Estimates for ideal, clean interfaces

Task: estimate the estimated r²SCAN+rVV10 result for a cubic Fe(110)/cubic ZnS(100) junction (remark: this method failed a lab check: work of separation).
Answer: work of separation 2.08 J/m²

Q: What does estimated r²SCAN+rVV10 give for a monoclinic TaS3(10-1)/orthorhombic Ir3Si4(100) junction?
A: The work of separation is 0.99 J/m².

Task: estimate the estimated r²SCAN+rVV10 result for a tetragonal Pt3Ge(101)/cubic ZnS(110) junction (remark: this method failed a lab check: work of separation).
Answer: work of separation 1.07 J/m²

Q: What does estimated r²SCAN+rVV10 give for Fm-3m Li2S(110) on P41212 SiO2(100)?
A: The work of separation is 2.05 J/m².

Q: What does estimated r²SCAN+rVV10 give for P63/mmc Ru(0001) on P41212 SiO2(100) (remark: this method failed a lab check: work of separation)?
A: The work of separation is 2.26 J/m².

Task: estimate the estimated r²SCAN+rVV10 result for I4/m Zr5Te4(110) on P41212 TeO2(100) (remark: this method failed a lab check: work of separation).
Answer: work of separation 1.52 J/m²

Task: estimate the estimated r²SCAN+rVV10 result for P4/nmm AgLaOS(001) on Fm-3m SrF2(111).
Answer: work of separation 0.38 J/m²

Q: What does estimated r²SCAN+rVV10 give for Pm-3m TiIr3(110) on Cmcm TiSi2(021)?
A: The work of separation is 5.32 J/m².

Task: estimate the estimated r²SCAN+rVV10 result for an A15 Cr3Si(100)/cubic YPd3(100) junction.
Answer: work of separation 3.78 J/m²

Task: estimate the estimated r²SCAN+rVV10 result for a bcc Na(111)/rhombohedral B6P(0001) junction (remark: this method failed a lab check: work of separation).
Answer: work of separation 1.5 J/m²

Task: estimate the estimated r²SCAN+rVV10 result for a tetragonal MoO2(100)/orthorhombic NiGe(001) junction.
Answer: work of separation 1.04 J/m²

Task: estimate the estimated r²SCAN+rVV10 result for I4/mmm Y2BiO2(001) on Fm-3m Be2C(111) (remark: this method failed a lab check: work of separation).
Answer: work of separation 1.1 J/m²

Task: estimate the estimated r²SCAN+rVV10 result for Nb(110) bonded to BeAl2O4(101) (remark: this method failed a lab check: a work of adhesion's change between two substrates).
Answer: work of separation 2.08 J/m²

Task: estimate the estimated r²SCAN+rVV10 result for a hexagonal LaGa2(10-12)/hexagonal TaB2(10-11) junction.
Answer: work of separation 2 J/m²

Q: What does estimated r²SCAN+rVV10 give for a hexagonal Ru(10-11)/tetragonal Hf5Te4(100) junction?
A: The work of separation is 2.91 J/m².

Task: estimate the estimated r²SCAN+rVV10 result for a cubic Cs2SnCl6(100)/rhombohedral IrF3(10-14) junction.
Answer: work of separation 0.79 J/m²

Task: estimate the estimated r²SCAN+rVV10 result for Im-3m K(110) on Fm-3m CdF2(111) (remark: this method failed a lab check: work of separation).
Answer: work of separation 1.49 J/m²

Q: What does estimated r²SCAN+rVV10 give for a rhombohedral NaYS2(0001)/orthorhombic PbBr2(001) junction?
A: The work of separation is 0.29 J/m².

Q: What does estimated r²SCAN+rVV10 give for Ba(110) on Ta2O5(100) (B-type pentoxide structure) (remark: this method failed a lab check: a work of adhesion's change between two substrates)?
A: The work of separation is 1.27 J/m².

Task: estimate the estimated r²SCAN+rVV10 result for a hexagonal MnAs(10-10)/cubic CeO2(110) junction (remark: this method failed a lab check: work of separation).
Answer: work of separation 1.4 J/m²

Task: estimate the estimated r²SCAN+rVV10 result for a fcc Cu(100)/chalcopyrite CuAlTe2(110) junction (remark: this method failed a lab check: work of separation).
Answer: work of separation 1.4 J/m²

Task: estimate the estimated r²SCAN+rVV10 result for a hexagonal NbN(10-10)/cubic SnF3(100) junction (remark: this method failed a lab check: work of separation).
Answer: work of separation 0.81 J/m²

Task: estimate the estimated r²SCAN+rVV10 result for a scheelite-type ZrGeO4(112)/trigonal InSiTe3(0001) junction.
Answer: work of separation 0.35 J/m²

Q: What does estimated r²SCAN+rVV10 give for AgMg(110) bonded to V-terminated V2AlC(0001) (remark: this method has passed no lab check, and failed one on pairs that react)?
A: The work of separation is 3.31 J/m².